Wherever a method is named below, the value is a machine-learned estimate of what it would give, not a calculation or measurement. Some random noise has been added.

Checked the ML-predicted DFT (r2SCAN) segregation energy (dopant energy at the best interface site minus that inside the semiconductor) for an interstitial Fe atom at the interface of Si (110) with an overlayer of YGe (CrB type) (remark: an idealized interface) and got -3.0 eV.
For Al substituting for Si at the Si (100) face beneath a layer of Lu (hcp) (remark: an idealized interface), the dopant segregation energy (positive if the dopant prefers the semiconductor interior to every interface site) expected from ML-predicted DFT (r2SCAN) is -1.51 eV.
Entry for a single Sn atom replacing Si at the Si (100) face beneath a layer of Co (remark: an idealized interface): ML-predicted DFT (r2SCAN) interface segregation energy (referenced to the dopant inside the semiconductor, negative if the best interface site attracts it) = about -1.6 eV.
ML-predicted hybrid DFT (HSE06) binding energy E$_{b}$ (neutral defects, positive means attraction) for the complex formed by a substitutional vanadium impurity at the Ge site and a Fe interstitial defect in zincblende SiGe (an ordered alloy): 1.3 eV.
Entry for Pt (111) in contact with RuO2 (100) (rutile type) across an interface containing 5.8e14 Cl atoms per square centimetre (remark: this method has passed no lab check, and failed one on pairs that react): ML-predicted r2SCAN+rVV10 relaxed work of separation (impurity left on the energetically preferred surface) = about 0.5 J/m^2.
The short answer is that the ML-predicted r2SCAN+rVV10 work of separation after relaxation for an interface holding 7.8 B atoms per square nanometre between Ru (0001) and NbC (001) (rock salt type) (remark: this method has passed no lab check, and failed one on pairs that react) is 4.3 J/m^2.
Estimated binding energy (energy cost of separating the pair) for neutral defects for a defect pair of lithium on the germanium site and a vacant germanium site (Li_Ge–Vac_Ge) in rutile germanium(IV) oxide (P4₂/mnm) (ML-predicted hybrid DFT (HSE06)): -0.8 eV.
